Surrogate-model predictions

{"formula": "polar orthorhombic HfO2", "case": "Ca substituting for Hf next to F substituting for O", "xc": "surrogate HSE06", "neutral binding energy [eV]": 4.99}